At the ML-DFT-r2SCAN level, the Y-Pd-Sc compound Y2Pd2Sc (P4/mbm) (remark: without LO-TO splitting) shows a maximum zone-center phonon frequency (no LO-TO splitting) of 190 cm^-1.
According to ML-r²SCAN+U, Ge4Ta2O9 (P-3c1) (remark: without LO-TO splitting) has a maximum zone-center phonon frequency (no LO-TO splitting) of 844 cm^-1.
According to ML-r²SCAN+rVV10, AuSO3 (P-1) (remark: without LO-TO splitting) has a maximum zone-center phonon frequency (no LO-TO splitting) of 1216 cm^-1.
According to ML-DFT-r2SCAN, EuNb3Al3Zn5Si3Ge2 (P2/m) (remark: without LO-TO splitting) has a maximum zone-center phonon frequency (no LO-TO splitting) of 394 cm^-1.
According to ML-r²SCAN+rVV10, the rubidium manganese selenide Rb2MnSe2 (Ibam) (remark: without LO-TO splitting) has a maximum zone-center phonon frequency (no LO-TO splitting) of 230 cm^-1.
According to ML-DFT-r2SCAN, the cesium lanthanum fluoride CsLa3F10 (Fm-3m) (remark: without LO-TO splitting) has a maximum zone-center phonon frequency (no LO-TO splitting) of 439 cm^-1.
According to ML-DFT-r2SCAN, Hg6AlF12 (R-3) (remark: without LO-TO splitting) has a maximum zone-center phonon frequency (no LO-TO splitting) of 554 cm^-1.
At the ML-HSEsol level, BeAl3As3Se (Pmn21) (remark: without LO-TO splitting) shows a maximum zone-center phonon frequency (no LO-TO splitting) of 509 cm^-1.
At the ML-DFT-r2SCAN level, the barium scandium gallium oxide Ba6Sc2Ga4O15 (Cc) (remark: without LO-TO splitting) shows a maximum zone-center phonon frequency (no LO-TO splitting) of 754 cm^-1.
At the ML-DFT-HSE06 level, SnNbS4 (I41/a) (remark: without LO-TO splitting) shows a maximum zone-center phonon frequency (no LO-TO splitting) of 391 cm^-1.
At the ML-DFT-r2SCAN level, the Y-Ir-Ga compound Y2IrGa8 (I-42m) (remark: without LO-TO splitting) shows a maximum zone-center phonon frequency (no LO-TO splitting) of 253 cm^-1.
According to ML-DFT-r2SCAN, the tin zirconium oxide Sn7ZrO16 (Immm) (remark: without LO-TO splitting) has a maximum zone-center phonon frequency (no LO-TO splitting) of 775 cm^-1.
At the ML-DFT-r2SCAN level, Sr2EuRuO6 (P21/c) (remark: without LO-TO splitting) shows a maximum zone-center phonon frequency (no LO-TO splitting) of 707 cm^-1.
At the ML-r²SCAN+rVV10 level, ordered MgS0.5Se0.5 (R3m) (remark: without LO-TO splitting) shows a maximum zone-center phonon frequency (no LO-TO splitting) of 348 cm^-1.
At the ML-DFT-r2SCAN level, Bi3S4F (P31m) (remark: without LO-TO splitting) shows a maximum zone-center phonon frequency (no LO-TO splitting) of 318 cm^-1.
At the ML-r²SCAN+rVV10 level, the Ni-Mn-Bi compound NiMnBi (F-43m) (remark: without LO-TO splitting) shows a maximum zone-center phonon frequency (no LO-TO splitting) of 204 cm^-1.
At the ML-DFT-r2SCAN level, Ba2YAg5Se6 (C2/m) (remark: without LO-TO splitting) shows a maximum zone-center phonon frequency (no LO-TO splitting) of 210 cm^-1.
According to ML-DFT-r2SCAN, Be2Si7Pb3O22 (C2/c) (remark: without LO-TO splitting) has a maximum zone-center phonon frequency (no LO-TO splitting) of 1187 cm^-1.
According to ML-DFT-r2SCAN, BaLa4Cu5O12 (P4/m) (remark: without LO-TO splitting) has a maximum zone-center phonon frequency (no LO-TO splitting) of 607 cm^-1.
At the ML-DFT-r2SCAN level, Co16C9N3O4 (Pm-3m) (remark: without LO-TO splitting) shows a maximum zone-center phonon frequency (no LO-TO splitting) of 987 cm^-1.
At the ML-DFT-r2SCAN level, the potassium plutonium oxide K5PuO6 (C2/m) (remark: without LO-TO splitting) shows a maximum zone-center phonon frequency (no LO-TO splitting) of 647 cm^-1.
At the ML-DFT-r2SCAN level, Mg2GeO4 (magnesium orthogermanate) (P-3m1) (remark: without LO-TO splitting) shows a maximum zone-center phonon frequency (no LO-TO splitting) of 840 cm^-1.
At the ML-DFT-r2SCAN level, Y3Al5O12 (yttrium aluminium garnet) (Ia-3d) (remark: without LO-TO splitting) shows a maximum zone-center phonon frequency (no LO-TO splitting) of 858 cm^-1.
At the ML-r²SCAN+U level, the sodium gadolinium titanium oxide NaGdTiO4 (Pbcm) (remark: without LO-TO splitting) shows a maximum zone-center phonon frequency (no LO-TO splitting) of 865 cm^-1.
According to ML-DFT-r2SCAN, the potassium lithium magnesium telluride KLiMgTe2 (P2/m) (remark: without LO-TO splitting) has a maximum zone-center phonon frequency (no LO-TO splitting) of 351 cm^-1.
According to ML-r²SCAN+rVV10, Ba3Te2S (P-3m1) (remark: without LO-TO splitting) has a maximum zone-center phonon frequency (no LO-TO splitting) of 185 cm^-1.
According to ML-DFT-r2SCAN, Ho3LiSiS7 (C2/m) (remark: without LO-TO splitting) has a maximum zone-center phonon frequency (no LO-TO splitting) of 568 cm^-1.
According to ML-DFT-r2SCAN, Mg6ScGa(BO3)6 (R-3) (remark: without LO-TO splitting) has a maximum zone-center phonon frequency (no LO-TO splitting) of 1344 cm^-1.
According to ML-r²SCAN+rVV10, ordered BeTe0.75Se0.25 (P-1) (remark: without LO-TO splitting) has a maximum zone-center phonon frequency (no LO-TO splitting) of 563 cm^-1.
According to ML-r²SCAN+U, the barium nickel oxide Ba4NiO5 (P4/nmm) (remark: without LO-TO splitting) has a maximum zone-center phonon frequency (no LO-TO splitting) of 539 cm^-1.
According to ML-DFT-r2SCAN, Li2TaO2(AsO4) (Pna21) (remark: without LO-TO splitting) has a maximum zone-center phonon frequency (no LO-TO splitting) of 985 cm^-1.
At the ML-r²SCAN+U level, the magnesium nickel oxide MgNi9O10 (P-1) (remark: without LO-TO splitting) shows a maximum zone-center phonon frequency (no LO-TO splitting) of 545 cm^-1.